Surrogate-model predictions

* β-Si3N4, Hf_Si-Be_i pair: ML-predicted HSE E_bind (positive means attraction) for neutral pair from neutral constituents 1.09 eV
* monoclinic HfO2 in P21/c, Mo on Hf's site next to interstitial Cu: surrogate HSE E_bind (positive means attraction) for Mo_Hf^× + Cu_i^• -> (Mo_Hf–Cu_i)^• 0.34 eV
* zinc-blende InP in F-43m, Ge on In's site next to Sc on In's site: ML-estimated HSE E_bind (positive means attraction) for neutral pair from neutral constituents 0 eV
* α-Al2O3, Si_Al-Si_Al pair: ML-estimated HSE E_bind (positive means attraction) for Si_Al′ + Si_Al′ -> (Si_Al–Si_Al)′′ 1.38 eV
* zinc-blende CdTe, V_Cd-K_i pair: estimated HSE E_bind (positive means attraction) for Fermi energy at the valence band edge 0.36 eV
* 4H-SiC, Mo_Si-H_i pair: ML-predicted HSE E_bind (positive means attraction) for Mo_Si^• + H_i′ -> (Mo_Si–H_i)^× 1.5 eV
* alpha-Ge, B_Ge-Zn_Ge pair: estimated HSE E_bind (positive means attraction) for B_Ge′ + Zn_Ge′′ -> (B_Ge–Zn_Ge)′′′ -0.6 eV
* w-AlN, Ga_Al-N_Al pair: ML-estimated HSE E_bind (positive means attraction) for neutral pair from neutral constituents 0.13 eV
* bixbyite In2O3 in Ia-3, Ca on In's site next to F on O's site: ML-estimated HSE E_bind (positive means attraction) for Ca_In^× + F_O^• -> (Ca_In–F_O)^• 0.45 eV
* β-Ga2O3 in C2/m, Ag_Ga-Fe_Ga pair: surrogate HSE E_bind (positive means attraction) for neutral pair from neutral constituents 0.24 eV
* zincite (ZnO), Zn_i-Zn_i pair: ML-predicted HSE E_bind (positive means attraction) for Fermi energy at mid-gap -1.61 eV
* anatase (TiO2), F_O-Sr_Ti pair: ML-HSE E_bind (positive means attraction) for F_O^• + Sr_Ti′′ -> (F_O–Sr_Ti)′ 0.42 eV